Estimates for ideal, clean interfaces

Compound  Method  Remark  Interfacial work of separation [J m-2]
Ni₃Ge(100) on top of InP(110)  ML-r²SCAN+rVV10  this method failed a lab check: work of separation  3.6
TaS₂(0001) on top of Ba₃Nb₂O₈(0001)  ML-r²SCAN+rVV10  this method failed a lab check: work of separation  0.4
cubic CdS(110) on top of AlGaAs₂(112) [zincblende (110)]  ML-r²SCAN+rVV10  -  1.6
PbO(100) on top of Gd₃GaO₆(110)  ML-r²SCAN+rVV10  -  0.5
Nb₄N₅(100) on top of Cu(100)  ML-r²SCAN+rVV10  -  2
C2/m TaSb2(001) on Cmcm Hf3AlN(001)  ML-r²SCAN+rVV10  -  2.9
PrMg₂(110) on top of TaB₂(101̄1)  ML-r²SCAN+rVV10  -  2.7
Ti₅Se₄(110) on top of Er(101̄0)  ML-r²SCAN+rVV10  -  1.9
hexagonal NbN(101̄1) on top of Pt₃Si(101̄)  ML-r²SCAN+rVV10  -  4.2
P63/mmc Pt2B(0001) on Fm-3m HfO2(111)  ML-r²SCAN+rVV10  this method failed a lab check: work of separation  1.2
PtSi(100) on top of Os(0001)  ML-r²SCAN+rVV10  -  4.1
P63/mmc Ti2InN(0001) on Pm-3m PaIr3(100)  ML-r²SCAN+rVV10  -  5.9